Machine-learned estimates follow: all values approximate what the named method would give, and none is a calculation or measurement. Some random noise has been added.

The total neutral-cluster binding energy obtained with surrogate HSE06 for the vacancy-dopant cluster Ga3BeV in germanium is about 2.2 eV.
Going by surrogate HSE06, the pair stabilization energy (energy saved by combining two neutral defects into a neutral complex) for the Mg-on-Ge substitution and a vacant Si site side by side in SiGe should be about 2.52 eV.
Within surrogate HSE06, the pair stabilization energy (energy saved by combining two neutral defects into a neutral complex) for the nearest-neighbour pair of the Bi_Si substitutional defect and the Zr-on-Si substitution in Si comes to about 1.36 eV.
The surrogate HSE06 functional places the neutral-pair binding energy for Fe at a site normally held by Si with a single Y atom replacing Si as its nearest neighbour in SiGe, ordered as zinc blende (the real alloy is random) at 1.0 eV.
Evaluating the neutral binding energy (referenced to the two isolated neutral defects, positive if pairing is favoured) for a defect pair in germanium with Ni at a site normally held by Ge next to C at an interstitial site with surrogate HSE06 gives 1.61 eV.
Here the interstitial-to-cluster binding energy for Ge (Fd-3m) containing interstitial F attached to a vacancy whose nearest neighbours include one Al (remark: all defects neutral) is given by surrogate HSE06 as 2.2 eV.
Surrogate HSE06 puts the total cluster binding energy for a vacancy whose nearest neighbours include two Al and one Bi in Ge (remark: all defects neutral) at 2.6 eV.
Method: surrogate HSE06; property: defect binding energy (pair and separate parts all uncharged, positive means bound); structure: a complex of the Cl interstitial and substitutional La at nearest-neighbour separation in silicon; value: 2.13 eV.
The interstitial binding energy (relative to the existing neutral cluster and a distant neutral interstitial, positive if bound) that surrogate HSE06 assigns to a dopant-vacancy complex of composition Al2V in silicon after capturing a single Mn interstitial is 2.8 eV.
The table lists the surrogate HSE06 neutral-state binding energy for germanium containing one Ga atom in place of a host Ge atom and a substitutional Se atom as nearest neighbours as 1.4 eV.
In the surrogate HSE06 description of Hf on a host lattice site next to the In-on-Si substitution in Si (Fd-3m), the neutral binding energy (referenced to the two isolated neutral defects, positive if pairing is favoured) is 0.8 eV.
